Rough figures, taken from calculations and perturbed at random

Formula & Case & Method & Remark & Result \\
\hline
silicon & F in an interstitial position complexed with a Zn substitutional & approximate hybrid DFT (HSE06) & - & transition level above valence band (+1/0) 0.35 eV \\
alpha-quartz germanium oxide & Y at the Ge position complexed with Al at the Ge position & approximate hybrid DFT (HSE06) & Al_Ge–Y_Ge can rearrange into a lower defect & transition level above valence band (-1/-2) 2.35 eV \\